These calculated values have been blurred a little, so none is exact.

For the (Sn_In–Zn_In) defect complex in zinc-blende indium monophosphide, the E_bind (neutral defects, energy released on pairing) at the approximate DFT-HSE06 level of theory is 1.5 eV.
Applied to Cl on Te's site next to Na on Cd's site in zinc-blende CdTe (F-43m), approximate DFT-HSE06 gives the E_bind (neutral defects, energy released on pairing) as 2.4 eV.
With the approximate DFT-HSE06 functional, the (2+/+) CTL below the CBM for the (Ag_Zn–Si_Zn) defect complex in wurtzite zinc monoxide (No. 186) works out to 2.43 eV.
In approximate r2SCAN+rVV10 with HSE06 band edges, the Ec(top layer) - Ec(bottom layer) associated with LaOBr on PtSTe is 1.24 eV.
The approximate r2SCAN with HSE06 band edges p-type SBH for a CoIn₂/Si (111) stack (remark: this method failed its lab check) is about 0.60 eV.
Property: E_bind ((Li_Ga–Sn_Ga)[+] from Li_Ga[0] + Sn_Ga[+], energy released on pairing); system: the (Li_Ga–Sn_Ga) defect complex in α-gallium mononitride; approximate DFT-HSE06 value: about 0.54 eV.
For reference, the approximate DFT-r2SCAN Em in the (0 0 1) plane for diffusion of interstitial vanadium in tetragonal tin(II) oxide (doubly positive, unpaired electrons: 3) is 1.6 eV.
Checked the approximate DFT-r2SCAN Em in the (0 0 1) plane for diffusion of interstitial hafnium in ordered zinc-blende In₀.₅Ga₀.₅As (doubly positive) and got 1.32 eV.
For Mg incorporated on Al or Ga sites at the Al₀.₂₅Ga₀.₇₅N/GaN(0001) heterojunction interface (at a coverage of 2.85 × 10¹⁴ atoms cm⁻²), approximate DFT-HSE06 gives the E_seg (relative to bulk GaN) as about 0.1 eV.
This section concerns diffusion of interstitial titanium in wurtzite gallium mononitride (triply positive, unpaired electrons: 1), whose Em in the (0 0 1) plane in approximate DFT-r2SCAN is about 1.95 eV.
Here the (−/2−) CTL above the VBM for V_O in monoclinic hafnium(IV) oxide is given by approximate DFT-HSE06 as about 5.79 eV.
Based on approximate DFT-HSE06, the E_bind (neutral defects, energy released on pairing) for the (N_O–Sc_Hf) defect complex in ordered Hf₀.₅Zr₀.₅O₂ (No. 7, compositionally ordered alloy) is estimated at about 1.23 eV.
[approximate DFT-HSE06] The ΔE (substituting for As in bulk GaAs, relative to the main interface site) for the In₀.₂₅Ga₀.₇₅As/GaAs(001) heterojunction with an interfacial Sb_As defect (at a coverage of 1.56 × 10¹⁴ atoms cm⁻²) is 0.0 eV.
Applied to Sn in Pt at 700 K, approximate DFT-r2SCAN gives the strongest segregation energy as -0.36 eV.
